Estimated by a model fitted to DFT

The tin–magnesium complex (SnGa–MgGa) in cubic GaP was studied in ML-predicted HSE06, where its association energy (Fermi level at the valence band maximum, isolated defects minus complex) equals 0.34 eV.
Al on Hf's site next to Si on O's site in monoclinic HfO2 (space group P21/c) was studied in ML-HSE06, where its association energy (Fermi level at the host's own trapped hole's level, isolated defects minus complex) equals 2.37 eV.
Within ML-estimated HSE06, the tellurium–phosphorus complex (TeGe–PGe) in diamond-cubic Ge (space group Fd$\bar{3}$m) is found to have an association energy ((P$_{Ge}$-Te$_{Ge}$)[+] formed from P$_{Ge}$[+] + Te$_{Ge}$[2+] + 2 e⁻, isolated defects minus complex) of 0.33 eV.
The tantalum–magnesium complex (TaIn–MgIn) in indium gallium zinc oxide (InGaZnO$_4$) (space group P2/m) (an ordered alloy) was studied in estimated HSE06, where its association energy (Fermi level at the valence band maximum, isolated defects minus complex) equals 0.2 eV.
The vacancy–strontium complex (VHf–SrHf) in ordered Hf$_{0.5}$Zr$_{0.5}$O$_2$ (space group Pc) (an ordered alloy) was studied in ML-predicted HSE06, where its association energy ((Sr$_{Hf}$-v$_{Hf}$)[2−] formed from Sr$_{Hf}$[2−] + v$_{Hf}$[0], isolated defects minus complex) equals 1.12 eV.
Within estimated HSE06, the vacancy–yttrium complex (VAl–YLa) in rhombohedral perovskite LaAlO$_3$ is found to have an association energy ((Y$_{La}$-v$_{Al}$)[+] formed from Y$_{La}$[0] + v$_{Al}$[+], isolated defects minus complex) of 0.2 eV.
The yttrium–aluminum complex (YTi–AlSr) in tetragonal SrTiO$_3$ (space group I4/mcm) was studied in estimated HSE06, where its association energy (Fermi level in the middle of the gap, isolated defects minus complex) equals 0.2 eV.
The copper–silver complex (Cu$_{i}$–Ag$_{Zn}$) in wurtzite ZnO was studied in estimated HSE06, where its association energy ((Ag$_{Zn}$-Cu$_{i}$)[2+] formed from Ag$_{Zn}$[0] + Cu$_{i}$[2+], isolated defects minus complex) equals 0.52 eV.